Formula, Symmetry, Case, Theory, Remark, Result
L10 NbIr(100)/hexagonal WSe2(0001) interface, -, -, ML-r2SCAN+rVV10 with HSE06 band edges, this method failed a lab check, n-SBH 0.5 eV
IrSn contact on AlGaN2(000-1), -, -, ML-r2SCAN with HSE06 band edges, this method failed a lab check, n-SBH 2.5 eV
Ba2AuAl4P3, P-4m2, -, ML-r2SCAN, -, enthalpy of formation -0.8 eV atom⁻¹
gamma-barium metaphosphate, -, -, ML-r2SCAN, -, static ε_r 8
tetragonal Y2BiO2(101)/cubic GeTe(100) interface, -, -, ML-r2SCAN+rVV10 with HSE06 band edges, this method failed a lab check, n-SBH 0.2 eV
tetragonal Pd15Cu4Ag (111), P4/mmm, -, an ML model of the study of adsorption in HSE06+D4 (starting from r2SCAN's structures), -, E_ads of CO (HSE06+D4) -2.2 eV
cubic ordered Ge0.125Si0.875O2, Im-3m, -, ML-r2SCAN, -, ion-clamped dielectric constant 2.6
melt-quenched amorphous GeSe (atomic ratio Ge:Se = 62:38), -, -, ML-r2SCAN with HSE06's shift, a learned potential made the glass; this method failed a lab check, estimated Tauc gap 0.6 eV
tetragonal Mg4Fe3Sn4PPd8, P4_2/mnm, -, ML-r2SCAN, -, estimated bandgap 0.0 eV
cubic Fe6GaAs (100), Fm-3m, -, ML-r2SCAN+rVV10, -, surface energy σ 2.1 J/m²
PdGe on ZnTe(001), -, -, ML-r2SCAN with HSE06 band edges, this method failed a lab check, n-SBH 1.2 eV
BiO2, Pnna, "(010) surface, from the bulk band edges", ML-HSE06, -, valence band maximum below the vacuum level 6.1 eV